Learned estimates of DFT results for known or invented materials:

ML-r2SCAN predicts that Ga2Ir4AgMg [Fd-3m] has a log moment slope with log volume of 4.11.